In0.5625Ga0.4375As/In0.3125Ga0.6875Sb on Si0.75Ge0.25(001) | ML-HSE06 with spin–orbit coupling (remark: this method failed a lab check) | conduction band step from In0.5625Ga0.4375As to In0.3125Ga0.6875Sb: 0.31 eV
SrAg5(10-10) on a Sr3As4(010) substrate | ML-r²SCAN+rVV10 with HSE06 band edges (remark: this method failed a lab check) | Ec − EF at the interface: 0.35 eV
ScSi(001) grown on NiSi3P4(101) | ML-r²SCAN+rVV10 (remark: this method failed a lab check) | work of separation: 1.98 J m-2
Ag1 Ga1 Mg2 Se4(114) surface (P-4m2, tetragonal), from the bulk band edges | ML-DFT-HSE06 | IP: 6.24 eV
Ga1 Se1 Si1(0001) surface (R-3m, rhombohedral) | ML-r²SCAN+rVV10 | IP: 5.53 eV
Na3 Se3 Y1 (R-3, rhombohedral), neutral vacant sodium site (VNa), Na-rich growth conditions | ML-DFT-r2SCAN | defect formation energy: 2.98 eV
In0.8125Ga0.1875As/InAs0.8125Sb0.1875 on In0.875Al0.125As(001) | ML-HSE06 with spin–orbit coupling (remark: this method failed a lab check) | valence band step from InAs0.8125Sb0.1875 to In0.8125Ga0.1875As: -0.26 eV
Al2 Mg3 S6 (R3, rhombohedral) | ML-r²SCAN and r²SCAN+rVV10 | ε(0): 6.6
ordered Al0.5Sc0.5ZrN2 (Amm2, orthorhombic), Al/Zr site exchange, charge: 0 | ML-DFT-r2SCAN | site-exchange energy for two neighboring atoms: 1.37 eV
amorphous Sb10Ga6Se84 | ML-r²SCAN+D3 (remark: a learned potential made the glass) | predicted E_gap (excl. tail states): 1.24 eV
Au4 Sb3 V1 (Pm-3m, cubic) | ML-DFT-r2SCAN | bulk modulus B: 99 GPa
La1 Mg1 O6 Sb1 Sr1 (P21, monoclinic), temperature: 300 | ML-DFT-r2SCAN | mean κ_lat at 300 K with no phonon–isotope scattering (r2SCAN phonon BTE): 3.7 W m-1 K-1
Al (Fm-3m, cubic), isolated Fe solute atom | ML-DFT-r2SCAN | solution enthalpy referenced to the pure solute element: -0.44 eV
V8S7 (Pm) | ML-r²SCAN+rVV10 | shear modulus G: 65 GPa
KLiZnS2 (I-4m2) | ML-r²SCAN+rVV10 | electron band mass: 0.30 m_0
Ag2 Cr1 Ti6 (C2/m, monoclinic) | ML-DFT-HSE06 | predicted Eg: 0.00 eV